KTaO3/K0.5Ag0.5SbO3 on PbSnO3(001); an ML model of a dielectric-dependent hybrid+SOC (remark: this method failed a lab check); barrier height for electrons going from the first layer to the second layer: -2.09 eV
CaSnO₃/LaSc₀.₂₅Al₀.₇₅O₃ heterostructure on LaAlO₃(001); an ML model of a dielectric-dependent hybrid+SOC (remark: this method failed a lab check); barrier height for electrons going from the first layer to the second layer: 1.29 eV
La₀.₅Bi₀.₅Al₀.₂₅Sc₀.₇₅O₃/KNb₀.₅Ta₀.₅O₃ heterostructure on KNbO₃(001); an ML model of a dielectric-dependent hybrid+SOC (remark: this method failed a lab check); barrier height for electrons going from the first layer to the second layer: -1.31 eV
β-Al0.5Ga1.5O3/β-Al0.5In0.25Ga1.25O3 on β-Al1.5Ga0.5O3(−201); an ML model of a dielectric-dependent hybrid+SOC (remark: this method failed a lab check); barrier height for electrons going from the first layer to the second layer: -0.17 eV
LaAlO3/AgSbO3 on SrGeO3(001); an ML model of a dielectric-dependent hybrid+SOC (remark: this method failed a lab check); barrier height for electrons going from the first layer to the second layer: -3.81 eV
Ba0.5Sr0.5HfO3/PbHf0.25Sn0.75O3 on KNbO3(001); an ML model of a dielectric-dependent hybrid+SOC (remark: this method failed a lab check); barrier height for electrons going from the first layer to the second layer: -1.76 eV
β-Al1.5In0.5O3/β-Al1.25In0.25Ga0.5O3 on β-Ga2O3(010); an ML model of a dielectric-dependent hybrid+SOC (remark: this method failed a lab check); barrier height for electrons going from the first layer to the second layer: -0.06 eV
BaTi₀.₇₅Sn₀.₂₅O₃/La₀.₅Y₀.₅Al₀.₇₅Lu₀.₂₅O₃ heterostructure on LaScO₃(001); an ML model of a dielectric-dependent hybrid+SOC (remark: this method failed a lab check); barrier height for electrons going from the first layer to the second layer: 3.28 eV